Machine-learning estimates for possibly hypothetical materials

At the ML-r2SCAN+rVV10 level, hexagonal SrAgP(10-14) covered by tetragonal SmSF(001), fit 2 (remark: this method failed a lab check) shows a work of separation W_sep of 0.82 J/m2.
According to an ML model of an optimally tuned hybrid with spin-orbit coupling, BaNiScSe3 (No. 2) has an estimated band-gap energy of 1.30 eV.
At the ML-r2SCAN+rVV10 level, amorphous BaGeSi (atomic ratio Ba:Ge:Si = 48:19:33) (remark: a learned potential made the glass) shows a dens. of 4.49 g/cm3.
According to ML-r2SCAN+rVV10, a neutral missing S atom (v_S) in As2CaS6Si (No. 148) (μ_S at the S-rich limit) has an E_form of 1.56 eV.
At the ML-r2SCAN level, amorphous Ta–Ba–O (24.4 at.% Ta, 7.3 at.% Ba and 68.3 at.% O) (remark: a learned potential made the glass) shows a total dielectric constant (electronic + ionic) of 17.0.
At the ML-r2SCAN level, Be4CdHgTe10Zn4 (No. 1) shows a r2SCAN high-frequency relative permittivity of 7.82.
According to ML-r2SCAN+rVV10, P63/mmc Zr(0001) on R-3m GeSb2Te4(0001) (remark: this method failed a lab check) has a work of separation W_sep of 2.09 J/m2.
At the ML-r2SCAN+rVV10 level, Pm-3m PdCu3(111) on Fm-3m PbSe(100) (remark: this method failed a lab check) shows a work of separation W_sep of 1.29 J/m2.
According to ML-r2SCAN, C2HfSb2Ti3 (No. 146) has an elastic shear modulus of 54 GPa.
According to ML-r2SCAN+U+rVV10 and HSE06, F6K2MgMn (No. 123) has a low-frequency dielectric constant of 8.5.
At the ML-r2SCAN with HSE06 band edges level, a native In interstitial (In_i) in magnesium indium sulfide (MgIn2S4) (No. 66) (growth conditions most conducive to defect formation) (remark: further charges may be stable) shows a formation energy with the Fermi level at midgap of 0.09 eV.
At the ML-r2SCAN+rVV10 level, amorphous Ge23Ba37Se30Te10 (remark: a learned potential made the glass) shows a formation energy of -1.22 eV per atom.
At the ML-HSE06 on a learned potential's paths level, Ba vacancy diffusion in Ba4GeSe5 (No. 79) (ion charge: 2, path: the easiest) shows a migration energy barrier of 1.08 eV.
According to ML-HSE06, K4Mg4P5Tl (No. 11) has an optical permittivity ε_opt of 6.30.
At the ML-r2SCAN and r2SCAN+rVV10 level, C7H10F6O4 (No. 15) shows a low-frequency dielectric constant of 3.62.
At the ML-r2SCAN level, Ba2K2O6Te (No. 15) shows a mh* of 5.6 m0.